Estimates, from a fitted model

For O<sub>18</sub>P<sub>5</sub>Rb<sub>3</sub>Zr<sub>2</sub>, the room-temperature ML-estimated electron affinity EA is 1.79 eV.

For SnAs<sub>2</sub>H<sub>16</sub>C<sub>6</sub>Cl<sub>2</sub>, the room-temperature ML-estimated electron affinity EA is 2.56 eV.